Estimates, from a fitted model

For each compound: ML-estimated coefficient of thermal conductivity [W m⁻¹ K⁻¹]; ML-estimated bulk modulus [GPa]; ML-estimated Debye temperature [K]; ML-estimated temperature of fusion [K]
Ca1.004Mg0.982Fe0.011B0.0018Mn0.0012C2O6 | 5.6 100 580 1309
ordered Na0.5Rb0.5F | 2.33 35 310 1042
As1.34ZnSnP0.66 | 2.91 65 300 1064
YMg2Zr2 | 16.6 57 280 1306
Sr2AsO3N | 1.89 77 360 1499
NbFe4As12 | 3.38 130 440 1356
Ce0.61Dy0.39Te1.85 | 6.9 58 190 1659
ErCuSb2 | 21.1 75 210 1367